# Properties predicted by machine learning for possibly hypothetical materials (not first-principles results)

formula & theory & unrelaxed work of separation W$_{sep}$ [J/m²] \\
\hline
monolayer antimonene on W(111) & ML-r²SCAN+rVV10 & 4.39 \\
1L-Bi$_2$Se$_3$ supported on Ir(111) & ML-r²SCAN+rVV10 & 1.30 \\
1L-MoTe$_2$ supported on TaC(100) & ML-r²SCAN+rVV10 & 0.81 \\
1L-PbI$_2$ supported on Ir(100) & ML-r²SCAN+rVV10 & 1.65 \\
1L-GeSe supported on Ag(100) & ML-r²SCAN+rVV10 & 0.91 \\
monolayer SnS2 on Ti2CCl2 & ML-r²SCAN+rVV10 & 0.23 \\
monolayer HfS2 on Au(111) & ML-r²SCAN+rVV10 & 0.53 \\
1L-arsenene supported on Nb(110) & ML-r²SCAN+rVV10 & 2.81 \\
1L-antimonene supported on Pd(110) & ML-r²SCAN+rVV10 & 3.13 \\
1L-BiOCl supported on Os(0001) & ML-r²SCAN+rVV10 & 0.46 \\
1L-PbI$_2$ supported on Pd(111) & ML-r²SCAN+rVV10 & 1.11 \\
1L-SnSe$_2$ supported on TiN(100) & ML-r²SCAN+rVV10 & 1.16 \\
monolayer WS2 on RhTe2 & ML-r²SCAN+rVV10 & 0.30 \\
1L-MoSi$_2$N$_4$ supported on ZrTe$_2$ & ML-r²SCAN+rVV10 & 0.28 \\
1L-HfSe$_2$ supported on WSi$_2$(110) & ML-r²SCAN+rVV10 & 0.77 \\
1L-GaTe supported on TiS$_2$ & ML-r²SCAN+rVV10 & 0.24 \\
monolayer PbI2 on Os(0001) & ML-r²SCAN+rVV10 & 0.61 \\
1L-MoSi$_2$N$_4$ supported on Ta(111) & ML-r²SCAN+rVV10 & 0.61 \\
1L-GaS supported on Mg(0001) & ML-r²SCAN+rVV10 & 0.21 \\
monolayer Sb2Te3 on TiTe2 & ML-r²SCAN+rVV10 & 0.26 \\
1L-MoSi$_2$N$_4$ supported on ZrSiS & ML-r²SCAN+rVV10 & 0.32 \\
1L-BiOBr supported on Ir(111) & ML-r²SCAN+rVV10 & 0.44 \\
1L-PtTe$_2$ supported on VN(100) & ML-r²SCAN+rVV10 & 0.69 \\
1L-ZrS$_2$ supported on Ir(100) & ML-r²SCAN+rVV10 & 2.34 \\